Machine-learning estimates, not calculations

* TmIn₃(100)/Ir₂P(100) interface: ML-estimated r²SCAN+rVV10 work of separation 4.05 J/m²
* Ti₂AlN(0001)/HfSi(001) interface: ML-estimated r²SCAN+rVV10 work of separation 3.74 J/m²